Rough figures, taken from calculations and perturbed at random

approximate DFT-HSE06 predicts that an As–Cl defect pair (As<sub>Si</sub>–Cl<sub>C</sub>) in 4H-CSi [P6<sub>3</sub>mc] has a transition level ε(2+/+) measured from the VBM of 2.47 eV.
approximate DFT-r2SCAN predicts that interstitial Na diffusion in BN [P6<sub>3</sub>/mmc] (hexagonal, q=+1) has a barrier to migration along the (0 0 1) plane of 0.51 eV.